Cs$_{2}$FeMo$_{4}$O$_{16}$Sc in #121, absolute temperature 300 K; ML-r²SCAN; isotopically pure lattice thermal conductivity: 0.8 W/(m K)
B2SbP in P-4m2, at 300 K; ML-r²SCAN; isotopically pure lattice thermal conductivity: 237 W/(m K)
C$_{8}$H$_{10}$N$_{4}$O$_{5}$ in #2; ML-r²SCAN; mean lattice thermal conductivity with one isotope of each element at 300 K by the Boltzmann equation in r2SCAN: 1.5 W/(m K)
B$_{2}$Er$_{2}$Na$_{2}$O$_{10}$S in #14, absolute temperature 300 K; ML-r²SCAN; isotopically pure lattice thermal conductivity: 2.5 W/(m K)